Estimates from a network trained on simulations for known or invented materials (not first-principles results):

We ran an ML model of a dielectric-dependent hybrid + SOC on the Sr₀.₅Ca₀.₅TiO₃/BiAl₀.₂₅Sc₀.₇₅O₃ heterojunction, coherently strained to (001)-oriented BaSn₀.₂₅Ti₀.₇₅O₃ (remark: this method failed a lab check) and found that its conduction band offset ΔE$_c$ (positive if lower in Sr$_{0.5}$Ca$_{0.5}$TiO$_3$) is 0.58 eV.
We ran an ML model of a dielectric-dependent hybrid + SOC on the SrHf$_{0.5}$Ge$_{0.5}$O$_3$/KTaO$_3$ heterojunction, strained to PbZr$_{0.25}$Sn$_{0.75}$O$_3$ (001) (remark: this method failed a lab check) and found that its conduction band offset ΔE$_c$ (positive if lower in SrHf$_{0.5}$Ge$_{0.5}$O$_3$) is -2.72 eV.
We ran an ML model of a dielectric-dependent hybrid + SOC on the YInO$_3$/K$_{0.5}$Ag$_{0.5}$TaO$_3$ heterojunction, strained to La$_{0.5}$Bi$_{0.5}$InO$_3$ (001) (remark: this method failed a lab check) and found that its conduction band offset ΔE$_c$ (positive if lower in YInO$_3$) is -1.00 eV.
When the La$_{0.5}$Bi$_{0.5}$Al$_{0.5}$Lu$_{0.5}$O$_3$/LaLuO$_3$ heterojunction, strained to CaHfO$_3$ (001) is calculated with an ML model of a dielectric-dependent hybrid + SOC (remark: this method failed a lab check), the conduction band offset ΔE$_c$ (positive if lower in La$_{0.5}$Bi$_{0.5}$Al$_{0.5}$Lu$_{0.5}$O$_3$) is 2.61 eV.
When the SrSnO$_3$/SrZr$_{0.25}$Ti$_{0.75}$O$_3$ heterojunction, strained to Ba$_{0.5}$Sr$_{0.5}$HfO$_3$ (001) is calculated with an ML model of a dielectric-dependent hybrid + SOC (remark: this method failed a lab check), the conduction band offset ΔE$_c$ (positive if lower in SrSnO$_3$) is 0.22 eV.
When the Ba$_{0.5}$Pb$_{0.5}$HfO$_3$/CaSnO$_3$ heterojunction, strained to Ba$_{0.5}$Pb$_{0.5}$ZrO$_3$ (001) is calculated with an ML model of a dielectric-dependent hybrid + SOC (remark: this method failed a lab check), the conduction band offset ΔE$_c$ (positive if lower in Ba$_{0.5}$Pb$_{0.5}$HfO$_3$) is -1.22 eV.
We ran an ML model of a dielectric-dependent hybrid + SOC on the YGa$_{0.25}$Sc$_{0.75}$O$_3$/LaAl$_{0.5}$Y$_{0.5}$O$_3$ heterojunction, strained to Sr$_{0.5}$Pb$_{0.5}$Zr$_{0.5}$Hf$_{0.5}$O$_3$ (001) (remark: this method failed a lab check) and found that its conduction band offset ΔE$_c$ (positive if lower in YGa$_{0.25}$Sc$_{0.75}$O$_3$) is 0.29 eV.
When the β-Al$_{0.25}$Ga$_{1.75}$O$_3$/β-Al$_{0.5}$In$_{0.5}$GaO$_3$ heterojunction, strained to β-Ga$_2$O$_3$ ($\bar{2}$01) is calculated with an ML model of a dielectric-dependent hybrid + SOC (remark: this method failed a lab check), the conduction band offset ΔE$_c$ (positive if lower in β-Al$_{0.25}$Ga$_{1.75}$O$_3$) is -0.07 eV.
We ran an ML model of a dielectric-dependent hybrid + SOC on the KNbO$_3$/K$_{0.5}$Ag$_{0.5}$Ta$_{0.5}$Sb$_{0.5}$O$_3$ heterojunction, strained to BaHf$_{0.25}$Ti$_{0.75}$O$_3$ (001) (remark: this method failed a lab check) and found that its conduction band offset ΔE$_c$ (positive if lower in KNbO$_3$) is 1.44 eV.
We ran an ML model of a dielectric-dependent hybrid + SOC on the K$_{0.5}$Ag$_{0.5}$NbO$_3$/BaSnO$_3$ heterojunction, strained to KTaO$_3$ (001) (remark: this method failed a lab check) and found that its conduction band offset ΔE$_c$ (positive if lower in K$_{0.5}$Ag$_{0.5}$NbO$_3$) is 0.15 eV.
We ran an ML model of a dielectric-dependent hybrid + SOC on the KNbO$_3$/PbTiO$_3$ heterojunction, strained to KTaO$_3$ (001) (remark: this method failed a lab check) and found that its conduction band offset ΔE$_c$ (positive if lower in KNbO$_3$) is 0.47 eV.
When the CaTi$_{0.5}$Ge$_{0.5}$O$_3$/NaSbO$_3$ heterojunction, strained to PbTiO$_3$ (001) is calculated with an ML model of a dielectric-dependent hybrid + SOC (remark: this method failed a lab check), the conduction band offset ΔE$_c$ (positive if lower in CaTi$_{0.5}$Ge$_{0.5}$O$_3$) is -2.33 eV.